# ML estimates for real and hypothetical materials

According to ML-DFT (PBEsol), the (10-14) face of La2NSe (R-3m, no. 166) has a work function φ of 2.17 eV.

According to ML-DFT (r2SCAN), the (10-16) face of Ni3Si (trinickel silicide) (P63/mmc, no. 194) has a work function φ of 4.83 eV.

According to ML-DFT (r2SCAN), the (111) face of BaZn2PPd9Au2 (Pmmm, no. 47) has a work function φ of 4.10 eV.

According to ML-DFT (r2SCAN), the (111) face of Mo3Re (Pm-3n, no. 223) has a work function φ of 4.18 eV.